Machine-learning estimates, not calculations

4H-SiC (P63mc), V_Si-Li_i complex
functional: ML-predicted HSE06
remark: shallow levels aren't counted
ε(-2/-3) above the valence band maximum: 2.44 eV